# A fitted model's guesses for real and hypothetical materials (not simulated directly)

We ran ML-r²SCAN on Cl in hcp Co at 900 K and found that its GB segregation free energy is -1.08 eV.
When the B impurity in Au at T = 600 K is calculated with ML-r²SCAN, the GB segregation free energy is -0.24 eV.
When Se in Ni at 700 K is calculated with ML-r²SCAN, the GB segregation free energy is -0.89 eV.
When the I impurity in Cu at T = 400 K is calculated with ML-r²SCAN, the GB segregation free energy is -1.32 eV.